Task: estimate the ML-r²SCAN+rVV10 result for cubic Li(111) on monoclinic Ba3As14(010).
Answer: minimum interfacial distance 2.4 Å

Task: estimate the ML-r²SCAN+rVV10 result for I4/mmm RbAgO(100) on P4/nmm WO3(001).
Answer: minimum interfacial distance 2.6 Å

Task: estimate the ML-r²SCAN+rVV10 result for I213 Hg3S2Cl2(100) on P4/nmm BaHCl(001).
Answer: minimum interfacial distance 2.7 Å

Q: What does ML-r²SCAN+rVV10 give for tetragonal CaCrO4(101) on monoclinic Ba2ZnO3(001)?
A: The minimum interfacial distance is 2.1 Å.

Q: What does ML-r²SCAN+rVV10 give for rhombohedral La4Ti3O12(0001) on tetragonal Ca4P2O(001), fit 2?
A: The minimum interfacial distance is 2.3 Å.

Task: estimate the ML-r²SCAN+rVV10 result for hexagonal Ta4AlC3(0001) on cubic CaS(100).
Answer: minimum interfacial distance 2.6 Å

Task: estimate the ML-r²SCAN+rVV10 result for cubic AuZn(110) on cubic SrSe(100).
Answer: minimum interfacial distance 2.7 Å

Task: estimate the ML-r²SCAN+rVV10 result for C2/m ZnV2O6(001) on P63/m Ba4Ta2O9(0001).
Answer: minimum interfacial distance 2.1 Å